Surrogate-model predictions

ML-estimated HSE06 gives a Si antisite on the C site complexed with Li at an interstitial site in 4H-carborundum (space group #186) (remark: shallow levels aren't counted) a transition level ε(+/−) measured from the VBM of 3.02 eV.
estimated HSE06 gives a substitutional Ta impurity at the Hf site complexed with Cu at an interstitial site in m-hafnium(IV) oxide (remark: shallow levels aren't counted) a transition level ε(2+/+) measured from the VBM of 4.17 eV.
ML-HSE06 gives a substitutional Mn impurity at the Zr site complexed with F at an interstitial site in hafnium zirconate (space group #7) (ordered alloy) (remark: shallow levels aren't counted) an acceptor ionization energy (0/−) of 1.54 eV.